ML estimates (not calculations):

[ML-r²SCAN+rVV10] NiAl(110) on a Si-terminated W5Si3(110) substrate (remark: this method failed a lab check): separation work = 2.89 J/m^2
[ML-r²SCAN+rVV10] Pb(001) on a TiC(110) substrate (remark: this method failed a lab check): separation work = 2.01 J/m^2
[ML-r²SCAN+rVV10] Bi(0001) on a ZnTiO3(0001) substrate (remark: this method failed a lab check): separation work = 0.48 J/m^2
[ML-r²SCAN+rVV10] Sc(0001) on a BaO-terminated BaZrO3(001) substrate (remark: this method failed a lab check): separation work = 1.23 J/m^2